Formula	Symmetry	Theory	Free-carrier plasma frequency [eV]
Ti6Co5Cu	No. 71	ML-DFT-r2SCAN	3.62
YRuPtGe2	No. 119	ML-DFT-r2SCAN	4.01
CuGe9Pd8Pt7	No. 3	ML-DFT-r2SCAN	3.22
Sr2Pd3Pt	Pm-3m	ML-DFT-r2SCAN	3.01
Ca2Pb4ZnMo3	P-4m2	ML-DFT-r2SCAN	2.97
Ca3Mg3Ir2Rh	F222	ML-DFT-r2SCAN	3.32
Sr2RuAs	No. 11	ML-r2SCAN+rVV10	2.47
TaPd2	No. 12	ML-DFT-r2SCAN	4.28
ZrSb2Se	No. 99	ML-r2SCAN+rVV10	4.18
AgAu2Mg3	No. 65	ML-DFT-r2SCAN	8.27
Ca2YAu	No. 99	ML-DFT-r2SCAN	2.96
CoPd3	No. 191	ML-DFT-r2SCAN	5.76
Y4Ag3Al	Pmm2	ML-DFT-r2SCAN	2.94
Cu3Zn8	No. 12	ML-DFT-r2SCAN	8.44
CaBe4Ge14Pb2	No. 139	ML-DFT-r2SCAN	2.22
Y3Hf7Pt4	No. 12	ML-DFT-r2SCAN	2.12